Read every value below as a machine-learned estimate of what the stated method would give, not as a calculation or measurement. Some random noise has been added.

Here the complex binding energy (> 0 is attractive) for neutral defects for the C_W–Moᵢ complex in tungstenite (WS₂) (P6₃/mmc) is given by ML-estimated DFT-HSE06 as 5.7 eV.
Entry for the Pd(001)-on-C-ended WC(0001) interface carrying hydrogen at an areal density of 4.6 nm^-2 (remark: this method has passed no lab check, and failed one on pairs that react): ML-estimated r²SCAN+rVV10 relaxed separation work (lower of the values for leaving the impurity on the film or on the substrate) = 3.54 J/m^2.
Estimated interface segregation energy (lowest-energy interface site minus semiconductor bulk site) for magnesium on the Ge sublattice at the LaSi/Ge(110) interface (remark: an idealized interface) (ML-estimated DFT-r2SCAN): -0.96 eV.
Method: ML-estimated DFT-r2SCAN; property: solute segregation energy (energy with the dopant at its preferred interface site less that with it in the semiconductor); structure: a single sulfur atom replacing Ge at the boundary between Ge(100) and a film of TaC (remark: an idealized interface); value: -2.81 eV.
Question: For bismuth at a site normally held by Ge at the interface of HfC on Ge(111) (remark: an idealized interface), what is the dopant segregation energy in ML-estimated DFT-r2SCAN? Answer: -1.7 eV.
This section concerns Li on Ge's site next to Mg on Ge's site in diamond-cubic Ge (Fd-3m), whose binding energy (positive if they attract) (between neutral defects) in ML-estimated DFT-HSE06 is 1.75 eV.
For a system consisting of Mo(110) on ZrC(110) with nitrogen at a dose of 8.0e14 cm^-2 where the two meet (remark: not checked against measurements), the ML-estimated DFT-r2SCAN work of separation (relaxed separated slabs minus the joined interface, per unit area, with the impurity on its preferred side) is about 4.0 J/m^2.
For a ruthenium–sulfur defect pair (Ru(i)–S(Si)) in Si, the binding energy Eb (energy cost of separating the pair) for neutral defects at the ML-estimated DFT-HSE06 level of theory is 0.94 eV.
With the ML-estimated DFT-HSE06 functional, the attachment energy (one extra neutral interstitial joining a neutral cluster, positive if bound) for the ZnV cluster in diamond cubic Si (Fd-3m) with an extra sulfur atom between lattice sites attached works out to 5.8 eV.
